YAg4Hf (Amm2) | ML-r2SCAN | elastic stiffness C33 173 GPa
Cu2CdSnS4 (R-3m) | ML-r²SCAN+U and PBEsol+U | elastic stiffness C33 129 GPa